# Predictions of a model fitted to DFT for possibly hypothetical materials (not simulated directly)

Q: What does an ML model of the study of adsorption in HSE06+D4 (starting from r2SCAN's structures) give for the (103) surface of LaScGaBi [I4mm, No. 107]?
A: The HSE06-D4 E<sub>ad</sub> of H is -0.71 eV.

Task: estimate the ML-RPBE result for the (111) surface of Tb9Sb5O5 [P4/n].
Answer: energy of chlorine adsorption with the revised Perdew–Burke–Ernzerhof (RPBE) functional -2.57 eV

Task: estimate the ML-r2SCAN+rVV10 result for C<sub>13</sub>H<sub>12</sub>HgN<sub>8</sub> [P-1, No. 2].
Answer: effective mass of electrons 5.0 mₑ

Task: estimate the ML model of the study of adsorption in HSE06+D4 (starting from r2SCAN's structures) result for the (111) surface of nickel digermanide [Fm-3m, No. 225].
Answer: energy of adsorption of OH from the D4-corrected HSE06 hybrid functional 0.06 eV

Task: estimate the ML-r2SCAN with HSE06 band edges result for O substituting for S (OS) in CuPt<sub>2</sub>S<sub>4</sub> [P2/m, No. 10] (growth conditions most conducive to defect formation) (remark: further charges may be stable).
Answer: formation energy (E<sub>F</sub> = E<sub>g</sub>/2) 1.21 eV

Task: estimate the ML-r2SCAN+rVV10 result for a neutral S vacancy in LaBi2SbS6 [P21/m] (S-rich).
Answer: E<sub>form</sub> 1.67 eV

Task: estimate the ML-DFT (r2SCAN) result for Cr3N on amorphous Al2O3 (remark: a learned potential made the glass).
Answer: work of adhesion W<sub>ad</sub> for rigid separation 1.96 J m⁻²

Q: What does ML-DFT (r2SCAN) give for Bi<sub>2</sub>Te<sub>2</sub>S [R-3m, No. 166]?
A: The B<sub>0</sub> is 21.3 GPa.

Task: estimate the ML-DFT (r2SCAN) result for Sc<sub>2</sub>Pd<sub>3</sub>PtO<sub>8</sub> [P-1, No. 2].
Answer: hole effective mass m<sub>h</sub>* 1.98 mₑ

Task: estimate the ML-DD-RSH-CAM with spin-orbit coupling result for Ca<sub>2</sub>TiW<sub>3</sub>I<sub>6</sub>O<sub>7</sub> [Pnnm, No. 58].
Answer: predicted energy gap 1.95 eV

Q: What does ML-DFT (r2SCAN) give for a PtSi/4H-SiC(0001) Schottky contact?
A: The interfacial energy σ is 1.35 J m⁻².

Q: What does ML-DFT (r2SCAN) give for CaY<sub>5</sub>Ga [P4/mmm, No. 123]?
A: The ω<sub>p</sub> is 1.85 eV.

Q: What does ML-r2SCAN+rVV10 give for ordered Hf<sub>0.5</sub>Zr<sub>0.5</sub>Br<sub>4</sub> [C2, No. 5] (at a temperature of 300 K)?
A: The κ<sub>lat</sub> without phonon-isotope scattering is 0.61 W/m-K.

Task: estimate the ML-r2SCAN with HSE06 band edges result for a NiBi<sub>2</sub>/InP(100) Schottky contact (remark: this method failed a lab check).
Answer: φ<sub>Bn</sub> 0.41 eV

Q: What does ML-r2SCAN+rVV10 give for the (001) surface of CsW<sub>2</sub>O<sub>6</sub>F [C2, No. 5]?
A: The surface energy σ is 0.28 J m⁻².

Q: What does ML-r2SCAN+rVV10 give for In(101) on MoO3(100) (molybdite structure) (remark: this method failed a lab check)?
A: The work of separation (WoS) is 0.72 J m⁻².

Task: estimate the ML-DFT (r2SCAN) result for the (01-11) surface of Ga<sub>5</sub>TiO<sub>4</sub> [P-3m1, No. 164].
Answer: work function Φ 4.09 eV

Q: What does ML-r2SCAN+rVV10 give for the (011) surface of C<sub>5</sub>H<sub>5</sub>N<sub>3</sub>OS [P2<sub>1</sub>/c, No. 14]?
A: The ionization energy is 5.80 eV.

Q: What does ML-DFT (r2SCAN) give for Ba<sub>2</sub>SrMg [P4mm, No. 99]?
A: The ω<sub>p</sub> is 2.22 eV.

Q: What does ML-r2SCAN+rVV10 give for Rh7Se4 [P21212]?
A: The predicted energy gap is 0.00 eV.

Task: estimate the ML-DFT (r2SCAN) result for Li<sub>2</sub>Ti<sub>2</sub>VN<sub>5</sub> [Cm, No. 8].
Answer: formation energy from the elements -1.33 eV atom⁻¹

Q: What does ML-r2SCAN with HSE06 band edges give for Cl substituting for O (ClO) in SrMo<sub>4</sub>O<sub>9</sub> [C2/c, No. 15] (growth conditions most conducive to defect formation) (remark: further charges may be stable)?
A: The formation energy (E<sub>F</sub> = E<sub>g</sub>/2) is 1.38 eV.

Task: estimate the ML-DFT (r2SCAN) result for a neutral In vacancy in YIrIn [P-62m] (In-rich).
Answer: E<sub>form</sub> 2.24 eV

Task: estimate the ML-DFT (r2SCAN) result for cadmium diarsenate [Ima2, No. 46].
Answer: effective mass of electrons 0.28 mₑ

Task: estimate the ML-DFT (r2SCAN) result for CaCuS2SeY [Cmcm, orthorhombic].
Answer: r2SCAN-calculated ε<sub>inf</sub> 6.30

Task: estimate the ML-r2SCAN+rVV10 result for SrIn<sub>2</sub>O<sub>4</sub>(100) (Pnma) deposited on CaMg<sub>2</sub>N<sub>2</sub>(0001) (P-3m1) (remark: this method failed a lab check).
Answer: work of interfacial separation 1.90 J m⁻²

Task: estimate the ML-DFT (r2SCAN) result for a largely disordered Zn<sub>3</sub>Nb/amorphous ZrO<sub>2</sub> gate stack, with 7 interfacial O atoms per nm² (remark: a learned potential made the glass; this method failed a lab check).
Answer: effective workfunction Φ<sub>eff</sub> 4.38 eV

Task: estimate the ML-HSE06 with spin–orbit coupling result for a Cd<sub>0.125</sub>Zn<sub>0.875</sub>Se/Sn<sub>0.125</sub>Si<sub>0.875</sub> heterostructure on a (110) MgS<sub>0.6875</sub>Se<sub>0.3125</sub> substrate (remark: this method failed a lab check).
Answer: valence-band edge of the first layer above that of the second layer -1.13 eV

Task: estimate the ML-DFT (r2SCAN) result for V<sub>2</sub>Mn<sub>5</sub>Co<sub>2</sub>Ga<sub>3</sub> [C2, No. 5].
Answer: formation energy from the elements -0.22 eV atom⁻¹

Q: What does ML-r2SCAN+U give for Ni<sub>6</sub>WSeO<sub>12</sub> [P2<sub>1</sub>2<sub>1</sub>2<sub>1</sub>, No. 19]?
A: The orientation-averaged linear expansion coefficient α(300 K) is 7.8 10⁻⁶/K.

Q: What does ML-r2SCAN with HSE06's shift give for SnZnAlInO<sub>x</sub> glass (Sn:Zn:Al:In = 52:24:15:9) (remark: a learned potential made the glass; this method failed a lab check)?
A: The predicted E<sub>g</sub> (Tauc) is 2.44 eV.

Q: What does ML-DFT (r2SCAN) give for U2SbN2 [I4/mmm]?
A: The predicted energy gap is 0.00 eV.